Output of a DFT surrogate (not simulated directly).

Mn2Nb3VO12 (Pc) by ML-r2SCAN+U -> density ρ 5.04 g/cm^3
Zr<sub>2</sub>Ir<sub>3</sub>Sn<sub>2</sub> (R3m) by ML-r2SCAN meta-GGA -> Pugh's ductility index (B/G) 2.74